Estimated by a model fitted to DFT

According to estimated HSE06, S in place of one O atom next to Te on the O site in polar orthorhombic HfO2 (remark: shallow levels aren't counted) has a position of the 0/-2 level above the VBM of 5.55 eV.
At the surrogate HSE06 level, F on the Si site next to Fe replacing a Si atom in 4H-SiC (remark: shallow levels aren't counted) shows a transition level for +2/+1 relative to the VBM of 0.65 eV.